1. CaLa3Mg2Zn6 (Cm): ML-r²SCAN color coordinate L* 85
2. Ba2RhAgP2 (P-6m2, No. 187): ML-r²SCAN color coordinate L* 66
3. Y6Zn14In8Ni9 (C2, No. 5): ML-r²SCAN color coordinate L* 79
4. ZrTaRu2 (P4/mmm, No. 123): ML-r²SCAN color coordinate L* 77
5. Cu6AuSn (P-6m2, No. 187): ML-r²SCAN color coordinate L* 87
6. Sr2Mg9Al3Zn12Ga4 (C2, No. 5): ML-r²SCAN color coordinate L* 90
7. CePd2Sn4 (Cmcm, No. 63): ML-r²SCAN color coordinate L* 80
8. Sr3Ge4P2 (C2/m): ML-r²SCAN color coordinate L* 68
9. K2Mg2Pd (C2/c, No. 15): ML-r²SCAN color coordinate L* 86
10. Zr2Ni18Te6As3Se6 (C2/m, No. 12): ML-r²SCAN color coordinate L* 76
11. Sr3Ir2P2 (Cmcm, No. 63): ML-r²SCAN color coordinate L* 70
12. CaNa4In5 (Immm, No. 71): ML-r²SCAN color coordinate L* 86
13. CoSnSe (P21/c, No. 14): ML-r²SCAN color coordinate L* 77
14. MnGe2 (Fddd, No. 70): ML-r²SCAN color coordinate L* 81
15. Ti2Pd3Zn (P4mm, No. 99): ML-r²SCAN color coordinate L* 75
16. YAu (P4/mmm): ML-r²SCAN color coordinate L* 70
17. Ca6PtAu5 (Cmmm): ML-r²SCAN color coordinate L* 78
18. Mg4In3 (I4/mmm, No. 139): ML-r²SCAN color coordinate L* 95
19. IrPtSn2 (P-31m): ML-r²SCAN color coordinate L* 78
20. Sc3Ni8Mg (I4/m, No. 87): ML-r²SCAN color coordinate L* 82
21. Sr4Ca34La2Rh (I4/mmm): ML-r²SCAN color coordinate L* 88
22. Ca3Hf8Ag2Sb12Rh20 (R3m): ML-r²SCAN color coordinate L* 73
23. Ta4Nb2W3 (P-3m1, No. 164): ML-r²SCAN color coordinate L* 77
24. ZrRhAl5 (P4/mmm): ML-r²SCAN color coordinate L* 75